Machine-learning estimates for materials that may not exist.

Compound  Space group  System  Theory  Remark  Result
Ta2PdS6  C2/m  -  ML-r2SCAN+rVV10  -  bulk modulus 46 GPa
Bi(0001) on YOF(0001) (rhombohedral oxyfluoride structure)  -  -  ML-r2SCAN+rVV10 with HSE06 band edges  -  electron barrier 3.1 eV
monolayer SnS2 on Fe(110)  -  -  ML-r2SCAN+rVV10 with HSE06 band edges  this method failed a lab check  electron barrier 0.8 eV
BaSbSe3  P21/c  Se vacancy, in the growth that favours it most  ML-r2SCAN+rVV10 with HSE06 band edges  further charges may be stable  formation energy with Fermi level in mid gap 0.5 eV
LaPb2NaSe4  C2/m  -  ML-DFT (r2SCAN)  -  electronic permittivity by r2SCAN 9
Sr2TiO4(001) (K2NiF4 type)–Pt(111) interface  -  -  ML-r2SCAN+rVV10 with HSE06 band edges  -  electron barrier 1.4 eV
Pd3Ni4Ga2CrY2  C2/m  -  ML-DFT (r2SCAN)  -  shear modulus 51 GPa
TlKTeO3  P-3  -  ML-DFT (r2SCAN)  -  bulk modulus 22 GPa
single-layer WSi2N4 in contact with PdBi2  -  -  ML-r2SCAN+rVV10  -  unrelaxed work of separation 0.3 J/m²
ZnO(0001)/ZrSi2 interface  -  -  ML-r2SCAN with HSE06 band edges  this method failed a lab check  electron barrier -0.8 eV
(P,Hf)Ox-inserted amorphous SiO2/HfO2 (inserted cations: 50% P, 50% Hf)  -  -  ML-DFT (r2SCAN)  a learned potential made the glass; this method failed a lab check; the HfO2 is largely crystalline  threshold shift -0.31 V
TlNpCl6  P-31c  -  ML-r2SCAN+rVV10  -  mean electron mass 13 electron masses
Al0.625Ga0.375As0.5Sb0.5/AlSb (substrate: InP(001))  -  -  ML-HSE06+SOC  this method failed a lab check  hole barrier from the first layer into the second -0.3 eV
Ga2O3 (gallium oxide)  C2/m  substitutional Mg on the Ga site  ML-PBE0  further charges may be stable  transition level above valence band (0/-1) 1.3 eV
LiMoO2(PO4)  P21/c  -  ML-r2SCANh  -  estimated band gap 4.3 eV
Li3Sc2Al6Ag5Te12Se4  Pc  -  ML-DFT (r2SCAN)  -  electronic permittivity 6.5